To the reader: each result here is what a machine-learned model estimates the named functional would give, not a calculation or measurement. Some random noise has been added.

For the segregation energy (dopant energy at the best interface site minus that inside the semiconductor) of an interface between VGe2 and Si(111) containing an interstitial nitrogen atom (remark: an idealized interface), ML-DFT (r2SCAN) yields about -1.6 eV.
Entry for Au(111) on O-ended PtCoO2(0001) (delafossite structure) with 8.3e14 boron atoms per square centimetre between them (remark: this method has passed no lab check, and failed one on pairs that react): ML-r2SCAN+rVV10 interfacial work of separation (both surfaces relaxed, impurity retained by the one that binds it more strongly) = 2.27 J m⁻².
[ML-r2SCAN+rVV10] The interfacial work of separation (both surfaces relaxed, impurity retained by the one that binds it more strongly) for an interface holding manganese at 13.0 atoms per nm² between Co(0001) and WSi2(001) (molybdenum disilicide structure) (remark: this method has passed no lab check, and failed one on pairs that react) is 4.7 J m⁻².
Evaluating the work of separation for Ag(111)/IrO2(110) (rutile structure) with an amount of carbon equivalent to 0.61 ML between film and substrate (remark: this method has passed no lab check, and failed one on pairs that react) with ML-r2SCAN+rVV10 gives 0.72 J m⁻².
ML-DFT (r2SCAN) segregation energy (final minus initial energy as the dopant leaves the semiconductor interior for the best interface site) for Pd (fcc) on Si(110) with one zirconium atom in an interstitial position at the interface (remark: an idealized interface): -3.17 eV.
[ML-DFT (r2SCAN)] The dopant segregation energy (positive if the dopant prefers the semiconductor interior to every interface site) for copper at an interstitial site at the Si(110) face beneath a layer of Ir (fcc) (remark: an idealized interface) is about -0.9 eV.
Estimated binding energy E_b for neutral defects (isolated defects minus complex) for O at an interstitial site neighboring Hf at an interstitial site (O_i–Hf_i) in zincblende SiGe (ordered alloy) (ML-hybrid DFT (HSE06)): 1.0 eV.
For the N–Te complex (NO–TeO) in alpha-alumina, ML-hybrid DFT (HSE06) gives the pair binding energy (neutral defects, energy released on pairing) as 1.5 eV.
